ML-r2SCAN+rVV10 predicts that amorphous Hf45Zr29Ge20Fe6 oxynitride with 36% N (remark: a learned potential made the glass) has a mass density of 7.4 g/cm3. ML-r²SCAN gives Hf3Mn2Pd (P4/mmm) a Drude plasma frequency of 3.5 eV. ML-r²SCAN gives Ca4RhAg (P4/mcc) a Drude plasma frequency of 3.0 eV. ML-r2SCAN with HSE06 band edges predicts that silicon (110) with a zirconium dodecaboride overlayer (remark: this method failed a lab check) has an E_c − E_F at the interface of 0.4 eV. ML-r2SCAN+rVV10 gives cubic gallium arsenide (111)B covered by orthorhombic Cd2GeAs4 (100) (remark: this method failed a lab check) an ideal work of separation of 1.0 J/m². ML-r²SCAN gives Pb4SiTi3O12 (C2) (remark: without LO-TO splitting) a highest optical phonon frequency at Γ of 878 cm-1. an ML model of the study of adsorption in HSE06+D4 (starting from r2SCAN's structures) predicts that the (31-2) surface of Bi13Sb2 (C2/m) has an E_ads of HCOO (HSE06+D4) of -1.0 eV. ML-r2SCAN+rVV10 gives bilayer Pt3PI7 (remark: this method failed a lab check) a W_sep of 0.28 J/m². ML-r2SCAN+U, with HSE06's ε∞ gives NiHgMn2O6 (Fddd) a total (electronic + ionic) dielectric constant of 13. ML-r2SCAN+rVV10 predicts that the (101) face of TiSb2 (titanium diantimonide) (I4/mcm) has a workfunction of 4.5 eV. ML-r²SCAN predicts that Y5Zr19B2N26 (Cmmm) has a bulk modulus K of 242 GPa. ML-r2SCAN+rVV10 gives the (11-20) face of Be4GaAsSe4 (R3m) a valence band maximum below the vacuum level of 5.7 eV.